Estimated by a model fitted to DFT

ML-estimated HSE06 predicts that a complex of Mn at a Hf site and an extra, interstitial H atom in HfO2 [Pca21] has a stabilization energy of the pair in Mn_Hf(+1) + H_i(+1) → Mn_Hf–H_i(+2) of 0.08 eV.